- AlBaGeN3 (Pmc21): ML-HSE estimated energy gap 3.4 eV
- (111) V4WZrLu2 surface (P21/c): ML-r²SCAN vacuum work function 3.4 eV
- (011) W2Nb2BaK3O12 surface (Fdd2): ML-GGA-PBEsol specific surface energy 1.2 J/m2
- Rh(001) on top of YAlO3(100): ML-r2SCAN+rVV10 with HSE06 band edges φBn 3.7 eV
- Mn2TmB6 (P4/mbm): ML-r²SCAN shear modulus G 199 GPa
- ordered Hg0.5Cd1.5OF2 (C2): ML-r2SCAN+rVV10 electron band mass 0.3 mₑ
- F-terminated diamond(110) with a Zr2Ni overlayer: ML-r2SCAN with HSE06 band edges (remark: this method failed a lab check) φBn 0.8 eV
- Y2IrSiGa4 (Amm2): ML-r²SCAN intraband plasma frequency 3.9 eV
- V3Ge2N (P4/mbm): ML-r²SCAN compression modulus 157 GPa
- Na3Ba3GaP4 (P63mc), (10-10) surface: ML-r2SCAN+rVV10 ionization potential 2.4 eV
- (010) PdCdO2 surface (Pmna): ML-r²SCAN ionization potential 4.3 eV
- TiAl3C4 (Pm-3m), migration of the C vacancy, path: the easiest: ML-r2SCAN on a learned potential's paths migration barrier 1.4 eV
- VNb4S4 (I4/m): ML-r²SCAN shear modulus G 67 GPa
- Zr5CN4 (Immm): ML-r²SCAN resistivity ρ at 300 K 16 micro-ohm cm
- amorphous W53Al32Zr15 oxide: ML-r2SCAN with HSE06's shift (remark: a learned potential made the glass; this method failed a lab check) estimated Tauc gap 4.3 eV
- Im-3m W(100)/P3121 AlAsO4(10-12) interface, lattice match 2: ML-r2SCAN+rVV10 (remark: this method failed a lab check) work of separation per unit area 3.8 J/m2
- amorphous Hf55Nb24Mg12La9 oxide: ML-r2SCAN with HSE06's shift (remark: a learned potential made the glass; this method failed a lab check) estimated Tauc gap 4.5 eV
- Cr3Rh/a-HfSiO4 stack: ML-r²SCAN (remark: a learned potential made the glass; this method failed a lab check) Φm,eff 4.4 eV
- ZnNiLu (C2/m): ML-r²SCAN intraband plasma frequency 4.4 eV
- OsAu3 (Pnnm), (010) surface: ML-r2SCAN+rVV10 vacuum work function 5.1 eV
- glassy Si0.9Al0.06Sr0.04O1.93: ML-r²SCAN (remark: a learned potential made the glass) total dielectric constant (electronic + ionic) 4.4
- In0.0625Ga0.9375As0.375Sb0.625/In0.6875Ga0.3125As0.5P0.5 on AlSb(001): ML-HSE06+SOC (remark: this method failed a lab check) valence band step from In0.6875Ga0.3125As0.5P0.5 to In0.0625Ga0.9375As0.375Sb0.625 0.4 eV
- glassy germanium magnesium oxynitride (Mg/(Ge+Mg) = 0.45, N/(N+O) = 0.05): ML-r²SCAN (remark: a learned potential made the glass) estimated E_gap (incl. tail states) 3.2 eV
- Rb2KU2O7 (Cmcm): ML-r2SCAN+U (remark: without LO-TO splitting) highest phonon wavenumber at q = 0 (without LO–TO splitting) 749 cm⁻¹
- Al (Fm-3m), dilute V solute: ML-r²SCAN impurity solution energy relative to its pure element -0.7 eV
- (130) FeHf3N surface (Cmcm): ML-RPBE DFT-RPBE adsorption energy E_ads of O -2.8 eV
- Ge13H17ClN4O (P-1): ML-r2SCAN+rVV10 electron band mass 1.4 mₑ
- ordered In0.25Ga0.75Sb (P-43m), interstitial H atom: an ML model of the study of a defect (r2SCAN+rVV10, against HSE06's band edges) (remark: further charges may be stable) formation energy of the defect with the Fermi level at mid-gap, under growth conditions that favour it 1.9 eV
- a-Ru0.6Al0.4O1.8 deposited on 4H-SiC: ML-r2SCAN with hybrid band edges (remark: a learned potential made the glass; this method failed a lab check) conduction band offset (Ru0.6Al0.4O1.8 relative to 4H-SiC) -0.2 eV
- Ba2SrAs2 (P31m), N on As's site, in the growth that favours it most: ML-r2SCAN with HSE06 band edges (remark: further charges may be stable) defect formation energy at mid-gap 1.3 eV
- NpSc3O7 (C2221): ML-HSE ε_inf 4.4
- hafnium metal (P63/mmc), Mn in dilute solid solution: ML-r²SCAN impurity solution energy relative to its pure element 0.4 eV